These calculated values have been blurred a little, so none is exact

According to approximate HSE, the Mg(Ga)–V(Ga) pair in GaN (remark: Mg_Ga–v_Ga(-4) may not be converged; Mg_Ga–v_Ga can rearrange into a lower defect) has a transition level above valence band (-3/-4) of 2.92 eV. At the approximate HSE level, the F(O)–Mg(Al) pair in α-Al₂O₃ shows a transition level above valence band (+1/0) of 0.04 eV. At the approximate HSE level, N on P's site next to a vacancy of P in zinc-blende GaP (F-43m) (remark: N_P–v_P can rearrange into a lower defect) shows a transition level above valence band (+3/+1) of 0.03 eV. According to approximate HSE, a vacancy of La next to a vacancy of O in rhombohedral LaAlO3 (R-3c) has a transition level above valence band (+2/+1) of 0.47 eV. At the approximate HSE level, the Si(In)–V(Ga) pair in CuAu-I ordered In₀.₅Ga₀.₅As (P4̄m2) (modeled as an ordered alloy) (remark: Si_In–v_Ga can rearrange into a lower defect) shows a transition level above valence band (-1/-2) of -0.21 eV. At the approximate HSE level, Zn on Si's site next to Zn on Si's site in diamond cubic Si (Fd-3m) shows a transition level above valence band (-1/-2) of 0.81 eV. According to approximate HSE, the Hᵢ–Hᵢ pair in cuprite (Cu₂O) has a transition level above valence band (+1/0) of -0.06 eV. At the approximate HSE level, the Hf(Si)–N(O) pair in α-quartz O₂Si shows a transition level above valence band (0/-1) of 3.37 eV. According to approximate HSE, the W(Hf)–V(Hf) pair in monoclinic HfO₂ (remark: W_Hf–v_Hf(+2) can rearrange into a lower defect; the host may rearrange around W_Hf–v_Hf(+2); a lower state of W_Hf–v_Hf(+2) may be missing; the host may rearrange around W_Hf–v_Hf(+1); W_Hf–v_Hf can rearrange into a lower defect) has a transition level above valence band (+2/+1) of 1.1 eV. At the approximate HSE level, B(N) in h-BN (P6₃/mmc) (remark: B_N(+1) may not be converged) shows a transition level above valence band (+1/0) of 0.55 eV. According to approximate HSE, the Fᵢ–Hᵢ pair in monoclinic GaInO₄Zn (P2/m) (modeled as an ordered alloy) has a transition level above valence band (+1/0) of 0.67 eV. According to approximate HSE, the Mg(Hf)–V(O) pair in monoclinic ordered Hf₀.₅Zr₀.₅O₂ (Pc) (modeled as an ordered alloy) (remark: the host may rearrange around Mg_Hf–v_O(+2); a lower state of Mg_Hf–v_O(+2) may be missing) has a transition level above valence band (+2/0) of 1.18 eV. At the approximate HSE level, Y on Zr's site next to interstitial H in monoclinic ZrO2 (P21/c) shows a transition level above valence band (0/-2) of 4.24 eV. At the approximate HSE level, the B(Mg)–Na(Mg) pair in MgO shows a transition level above valence band (0/-1) of 6.7 eV. According to approximate HSE, the Li(Al)–Sc(Al) pair in AlN has a transition level above valence band (-1/-2) of 1.22 eV. According to approximate HSE, the Fe(Ga)–Liᵢ pair in beta-Ga₂O₃ (C2/m) has a transition level above valence band (+1/0) of 3.08 eV. According to approximate HSE, Mg(Si) in β-N₄Si₃ (P6₃/m) has a transition level above valence band (0/-1) of 0.82 eV.